Estimated by a model fitted to DFT

With estimated r2SCAN, we obtain for the N_C-V_C pair, q = +1 in 4H-SiC a kinetic barrier to long-range diffusion of 4.08 eV.

With surrogate HSE06, we obtain for As_O bound to a nearest-neighbour O vacancy carrying total charge +1 in TiO2 (anatase) a migration barrier of 2.19 eV.